Estimates for ideal, clean interfaces

P63/mmc MoTe2(0001) on Fdd2 Ba3P4(010) by ML-estimated r2SCAN+rVV10 → work of separation (WoS) 0.45 J m-2
Pnma Co2Si(100) on Pnma TlAgTe(001) by ML-estimated r2SCAN+rVV10 (remark: this method failed a lab check: work of separation) → work of separation (WoS) 2.02 J m-2
cubic Cu (111) on an orthorhombic BiTaO₄ (110) substrate by ML-estimated r2SCAN+rVV10 (remark: this method failed a lab check: work of separation) → work of separation (WoS) 1.21 J m-2
cubic La (100) on a cubic LaNi₂ (100) substrate by ML-estimated r2SCAN+rVV10 → work of separation (WoS) 2.56 J m-2